Estimates from a network trained on simulations for known or invented materials

| crystal | space group | case | method | remark | result |
|---|---|---|---|---|---|
| rhombohedral Be6Lu2W3O18 | R-3m, rhombohedral | at 300 K | ML-DFT (r2SCAN) | - | kL (no isotope scattering) 6.7 W m⁻¹ K⁻¹ |
| amorphous Ge22Sb16Te32Ga30 | - | - | ML-r2SCAN+D3 | a learned potential made the glass | formation energy -0.13 eV per atom |
| orthorhombic Zr12Ga5In | Immm, orthorhombic | - | ML-DFT (r2SCAN) | - | ωp 2.10 eV |
| interface of In0.75Al0.25As0.875Sb0.125 with Al0.5In0.5As, coherently strained to (110)-oriented Al0.25Ga0.75Sb | - | - | ML-HSE06 with spin–orbit coupling | this method failed a lab check | conduction band step from In0.75Al0.25As0.875Sb0.125 to In0.5Al0.5As 0.16 eV |
| orthorhombic ordered Pd2Sb0.5P0.5 | Cmc21, orthorhombic | (221) surface | ML-DFT (r2SCAN) | - | surface energy γ 0.97 J/m^2 |
| In0.4375Ga0.5625Sb/AlAs0.25Sb0.75 on Zn0.875Cd0.125Te(001) | - | - | ML-HSE06 with spin–orbit coupling | this method failed a lab check | conduction band step from In0.4375Ga0.5625Sb to AlAs0.25Sb0.75 0.42 eV |
| rhombohedral Ba2NiB6O12 | R-3, rhombohedral | - | ML-r2SCAN+U and HSE06 | - | clamped-ion dielectric permittivity ε(∞) 2.84 |
| hexagonal Er3Nb2Ge6Rh10 | P-6m2, hexagonal | - | ML-hybrid DFT (HSE06) | 4f levels left out | estimated band gap 0.00 eV |
| orthorhombic TaCoSi | Ama2, orthorhombic | - | ML-DFT (r2SCAN) | - | bulk modulus K 249 GPa |
| tetragonal CaSbSe2F | P4/nmm, tetragonal | - | ML-hybrid DFT (HSE06) | - | estimated band gap 0.16 eV |
| orthorhombic Sr2SnS4(010)/chalcopyrite CuAlTe2(110) interface | - | - | ML-r2SCAN+rVV10 with HSE06 band edges | - | valence band step from CuAlTe2 to Sr2SnS4 -1.69 eV |
| LaB6 on AlP(001) | - | - | ML-r2SCAN with HSE06 band edges | this method failed a lab check | electron Schottky barrier 0.61 eV |